Machine-learning estimates, not calculations

At the surrogate HSE06 level, Sc on Mo's site next to interstitial H in 2H-MoS2 in P63/mmc shows a pair binding energy (energy released on pairing) for (Sc_Mo–H_i)^{×} formed from Sc_Mo′ + H_i^{•} of 0.82 eV.
According to ML-predicted HSE06, a defect pair of a substitutional Al impurity at the Cd site and a substitutional S impurity at the Te site in zinc-blende cadmium telluride in F-43m, No. 216 has a pair binding energy (energy released on pairing) for (Al_Cd–S_Te)^{•} formed from Al_Cd^{•} + S_Te^{×} of 0.04 eV.